Machine-learning estimates, not calculations

[estimated HSE06] monoclinic HfO2 (P21/c), O-on-Hf antisite defect paired with a Sn-on-Hf substitution: pair binding energy (positive means attraction) for neutral defects = 0.27 eV
[estimated HSE06] alpha-Al2O3 (R-3c), Fe-on-Al substitution paired with an Y-on-Al substitution: pair binding energy (positive means attraction) for Fe_Al²⁻ + Y_Al⁰ -> (Fe_Al-Y_Al)²⁻ = 0.42 eV
[surrogate HSE06] cubic In2O3, Cu-on-In substitution paired with a Mg-on-In substitution: pair binding energy (positive means attraction) for neutral defects = 0.85 eV
[surrogate HSE06] α-GaN, Ca-on-Ga substitution paired with Ni in an interstitial position: pair binding energy (positive means attraction) for EF at the VBM = 1.02 eV
[surrogate HSE06] zinc-blende ZnSe (F-43m), Ca-on-Zn substitution paired with a Mn-on-Zn substitution: pair binding energy (positive means attraction) for Ca_Zn⁰ + Mn_Zn¹⁺ -> (Ca_Zn-Mn_Zn)¹⁺ = 0.17 eV
[surrogate HSE06] 4H-SiC (P63mc), F on C's site next to interstitial vanadium (V, which isn't a vacancy): pair binding energy (positive means attraction) for neutral defects = 2.8 eV
[ML-predicted HSE06] InGaZnO4 (P2/m), Ta on In's site next to interstitial Li, an ordered alloy: pair binding energy (positive means attraction) for Ta_In²⁺ + Li_i¹⁺ -> (Ta_In-Li_i)³⁺ = -0.57 eV
[ML-predicted r2SCAN] α-quartz GeO2 (P3121), migration of the Te interstitial, 2+ charge state: migration barrier = 0.95 eV